{"compound": "Al0.1875Ga0.8125P0.875Sb0.125/GaP0.5625Sb0.4375 on GaAs(001)", "method": "ML-HSE06 + spin-orbit coupling", "remark": "this method failed a lab check", "electron barrier from the first layer into the second [eV]": 0.28}
{"compound": "Al0.0625Ga0.9375As0.25P0.75–Si0.5Ge0.5 heterointerface on Ge(110)", "method": "ML-HSE06 + spin-orbit coupling", "remark": "this method failed a lab check", "electron barrier from the first layer into the second [eV]": -0.29}
{"compound": "AlAs0.25P0.3125Sb0.4375–In0.875Al0.125P heterointerface on InP(001)", "method": "ML-HSE06 + spin-orbit coupling", "remark": "this method failed a lab check", "electron barrier from the first layer into the second [eV]": -0.22}
{"compound": "Al0.375Ga0.625As–In0.4375Ga0.5625Sb heterointerface on GaAs(001)", "method": "ML-HSE06 + spin-orbit coupling", "remark": "this method failed a lab check", "electron barrier from the first layer into the second [eV]": -0.37}
{"compound": "In0.5Al0.5As/AlAs0.25Sb0.75 on InP(001)", "method": "ML-HSE06 + spin-orbit coupling", "remark": "this method failed a lab check", "electron barrier from the first layer into the second [eV]": 0.39}
{"compound": "In0.6875Al0.0625Ga0.25As/Al0.6875Ga0.3125P on GaAs0.75P0.25(001)", "method": "ML-HSE06 + spin-orbit coupling", "remark": "this method failed a lab check", "electron barrier from the first layer into the second [eV]": 0.28}
{"compound": "In0.1875Al0.0625Ga0.75N/In0.125Al0.3125Ga0.5625N on GaN(0001)", "method": "ML-HSE06 + spin-orbit coupling", "remark": "this method failed a lab check", "electron barrier from the first layer into the second [eV]": 0.44}
{"compound": "Al0.3125Ga0.6875As–Al0.0625Ga0.9375As heterointerface on GaAs(001)", "method": "ML-HSE06 + spin-orbit coupling", "remark": "this method failed a lab check", "electron barrier from the first layer into the second [eV]": -0.21}
{"compound": "Al0.1875Ga0.8125P0.875Sb0.125/AlP on GaP(110)", "method": "ML-HSE06 + spin-orbit coupling", "remark": "this method failed a lab check", "electron barrier from the first layer into the second [eV]": -0.31}
{"compound": "InN0.4375P0.5625–Hg0.4375Zn0.25Mg0.3125S0.3125Se0.6875 heterointerface on InP(001)", "method": "ML-HSE06 + spin-orbit coupling", "remark": "this method failed a lab check", "electron barrier from the first layer into the second [eV]": -0.07}
{"compound": "Si0.3125Ge0.59375Sn0.09375/Si0.96875Sn0.03125 on Ge(110)", "method": "ML-HSE06 + spin-orbit coupling", "remark": "this method failed a lab check", "electron barrier from the first layer into the second [eV]": -0.35}
{"compound": "In0.9375Ga0.0625As/In0.5625Al0.4375As0.625P0.375 on InP(110)", "method": "ML-HSE06 + spin-orbit coupling", "remark": "this method failed a lab check", "electron barrier from the first layer into the second [eV]": 0.63}
{"compound": "In0.6875Ga0.3125As–In0.5625Ga0.4375As heterointerface on In0.125Al0.875Sb(001)", "method": "ML-HSE06 + spin-orbit coupling", "remark": "this method failed a lab check", "electron barrier from the first layer into the second [eV]": 0.06}
{"compound": "Si0.90625Ge0.09375–Si0.125Ge0.875 heterointerface on GaAs(110)", "method": "ML-HSE06 + spin-orbit coupling", "remark": "this method failed a lab check", "electron barrier from the first layer into the second [eV]": 0.41}
{"compound": "ZnTe–InAs0.5Sb0.5 heterointerface on InP(001)", "method": "ML-HSE06 + spin-orbit coupling", "remark": "this method failed a lab check", "electron barrier from the first layer into the second [eV]": -1.27}
{"compound": "Ge0.96875Sn0.03125–AlAs0.5625P0.4375 heterointerface on Ge(001)", "method": "ML-HSE06 + spin-orbit coupling", "remark": "this method failed a lab check", "electron barrier from the first layer into the second [eV]": -0.21}
{"compound": "In–Ge0.875Sn0.125 heterointerface on GaAs(001)", "method": "ML-HSE06 + spin-orbit coupling", "remark": "this method failed a lab check", "electron barrier from the first layer into the second [eV]": 0.00}
{"compound": "InAs–In0.875Al0.125Sb heterointerface on GaSb(001)", "method": "ML-HSE06 + spin-orbit coupling", "remark": "this method failed a lab check", "electron barrier from the first layer into the second [eV]": 0.91}
{"compound": "GaAs0.125P0.4375Sb0.4375–ZnS0.5625Te0.4375 heterointerface on GaAs(001)", "method": "ML-HSE06 + spin-orbit coupling", "remark": "this method failed a lab check", "electron barrier from the first layer into the second [eV]": 0.05}
{"compound": "In0.3125Ga0.6875As0.75Sb0.25–In0.6875Al0.3125As heterointerface on GaAs(001)", "method": "ML-HSE06 + spin-orbit coupling", "remark": "this method failed a lab check", "electron barrier from the first layer into the second [eV]": 0.05}
{"compound": "GaSb/Al0.5Ga0.5As on AlP0.6875Sb0.3125(001)", "method": "ML-HSE06 + spin-orbit coupling", "remark": "this method failed a lab check", "electron barrier from the first layer into the second [eV]": 0.11}
{"compound": "In0.4375Ga0.5625As–Ge heterointerface on Si0.75Ge0.25(001)", "method": "ML-HSE06 + spin-orbit coupling", "remark": "this method failed a lab check", "electron barrier from the first layer into the second [eV]": 0.33}
{"compound": "Ge–Al0.5625Ga0.4375As heterointerface on GaAs(001)", "method": "ML-HSE06 + spin-orbit coupling", "remark": "this method failed a lab check", "electron barrier from the first layer into the second [eV]": 0.25}
{"compound": "InSb–Al0.9375Ga0.0625Sb heterointerface on GaSb(001)", "method": "ML-HSE06 + spin-orbit coupling", "remark": "this method failed a lab check", "electron barrier from the first layer into the second [eV]": 0.61}